P63/mmc Cd(0001) on R-3m LaCuO2(01-12) by ML-r2SCAN+rVV10 (remark: this method failed a lab check) => work of separation 0.65 J/m²
NaSm2Ag3Se5 in Cmcm by ML-r2SCAN+rVV10 => mean electron mass 0.28 electron masses
P4/mmm FePt(001)/R-3m KLaTe2(10-14) junction by ML-r2SCAN+rVV10 (remark: this method failed a lab check) => work of separation 1.41 J/m²
MgSO2 in R-3m, neutral oxygen-site vacancy, oxygen-rich environment by ML-r2SCAN+U => defect formation energy 3.99 eV